Estimated by a model fitted to DFT

Fm-3m Co2MnSi(110) on Fm-3m HfC(100) by ML-estimated r²SCAN+rVV10 -> ideal work of separation 2.53 J/m²
cubic HoHg(100)/hexagonal Nb<sub>5</sub>N<sub>6</sub>(0001) junction by ML-estimated r²SCAN+rVV10 -> ideal work of separation 3.26 J/m²